Calculated results with some random noise added

Within approximate r2SCAN, the 0 state of C on the O site paired with a O vacancy in HfSiO4 (I41/amd) (zircon-type) (remark: In r2SCAN a form with the empty site further from the guest, or the host further rearranged, lies up to 0.8 eV below the lowest compact form) is found to have a migration barrier (along [1 0 0]) of 2.44 eV.